Surrogate-model predictions

formula	space group	system	theory	result
4H-silicon carbide	P63mc, hexagonal	sulfur substituting for silicon adjacent to magnesium substituting for silicon	surrogate HSE	E_bind for Mg(Si)′′ + S(Si)^{•} → (Mg(Si)-S(Si))′ (positive = bound) 1.32 eV
alpha-aluminum oxide	R-3c, rhombohedral	yttrium substituting for aluminum adjacent to niobium substituting for aluminum	ML-HSE	E_bind for Nb(Al)′′ + Y(Al)^{×} → (Nb(Al)-Y(Al))′′ (positive = bound) 0.77 eV
cubic indium(III) phosphide	F-43m, cubic	strontium substituting for indium adjacent to tin substituting for indium	ML-predicted HSE	E_bind for EF at the CBM (positive = bound) 0.34 eV
2H-aluminum nitride	-	hafnium substituting for aluminum adjacent to an aluminum-on-nitrogen antisite	estimated HSE	E_bind for Al(N)′ + Hf(Al)^{•} → (Al(N)-Hf(Al))^{×} (positive = bound) 1.47 eV
monoclinic gallium(III) oxide	-	chlorine substituting for oxygen adjacent to arsenic substituting for oxygen	ML-predicted HSE	E_bind for As(O)′ + Cl(O)^{•} → (As(O)-Cl(O))^{×} (positive = bound) 0.51 eV
BN	F-43m	C on N's site next to Re on B's site	estimated HSE	E_bind for neutral defects (positive = bound) 4.3 eV
HfZrO4	Pc	W on Hf's site next to a vacancy of O, an ordered alloy	ML-predicted HSE	E_bind for W(Hf)′′′ + Vac(O)′ → (W(Hf)-Vac(O))′′′′ (positive = bound) 1.53 eV
2H-tungsten diselenide	-	titanium substituting for tungsten adjacent to niobium substituting for tungsten	ML-predicted HSE	E_bind for Nb(W)′ + Ti(W)^{×} → (Nb(W)-Ti(W))′ (positive = bound) -0.07 eV
wurtzite gallium(III) nitride	-	interstitial lithium adjacent to arsenic substituting for gallium	ML-predicted HSE	E_bind for neutral defects (positive = bound) 0.4 eV
cubic BAs	F-43m	La on B's site next to Si on As's site	estimated HSE	E_bind for neutral defects (positive = bound) 0.38 eV
monoclinic hafnia	-	hafnium vacancy defect adjacent to indium substituting for hafnium	estimated HSE	E_bind for In(Hf)′ + Vac(Hf)′′′′ → (In(Hf)-Vac(Hf))′′′′′ (positive = bound) -0.66 eV
diamond cubic Si	Fd-3m	interstitial Co next to interstitial N	estimated HSE	E_bind for EF at the VBM (positive = bound) 0.39 eV
diamond-cubic Ge	Fd-3m	Sb on Ge's site next to interstitial Mn	ML-estimated HSE	E_bind for neutral defects (positive = bound) 0.16 eV
tetragonal STO	I4/mcm, tetragonal	yttrium substituting for titanium adjacent to tin substituting for strontium	ML-HSE	E_bind for Sn(Sr)^{••} + Y(Ti)′ → (Sn(Sr)-Y(Ti))^{•} (positive = bound) 0.19 eV
rutile germania	P42/mnm, tetragonal	interstitial lithium adjacent to interstitial lithium	estimated HSE	E_bind for Li(i)^{•} + Li(i)^{•} → (Li(i)-Li(i))^{••} (positive = bound) -0.09 eV
zinc blende gallium antimonide	F-43m, cubic	interstitial beryllium adjacent to iron substituting for gallium	estimated HSE	E_bind for neutral defects (positive = bound) 0.89 eV